Estimates, from a fitted model

compound | ML-estimated volume per atom [Å³/atom]
triclinic Rb3GeSbSe7 (#2): 31.8
BaSm2ZnS5: 23.1
Cu2Te3H5SN4Cl: 15.15
Ba3MnCuO6: 15.14
BaH2SnS4: 22.5
Li2Cu2SeO6: 11.24
monoclinic NbSCl3 (#13): 24.6
Ga0.7In1.3S3: 23.5
HoSeF: 20.8
BrC4H4KN2Te3: 19.53
CeFH18O10Te5: 12.32
Na2Al2B2TeO10: 10.60
Ba4P3Br2: 33.6
KSr3Co2Si12O30: 13.80
Sn2H6S: 16.48
Cd2ZnSe3: 26.2